crystal & method & remark & predicted band gap energy by the Tauc method [eV] \\
\hline
a-(Ta$_2$O$_5$)$_{0.546}$(Bi$_2$O$_3$)$_{0.306}$(SiO$_2$)$_{0.148}$ & ML-r2SCAN with HSE06's shift & a learned potential made the glass; this method failed a lab check & 4.3 \\
amorphous In39Si27W18Al16 oxide & ML-r2SCAN with HSE06's shift & a learned potential made the glass; this method failed a lab check & 4.2 \\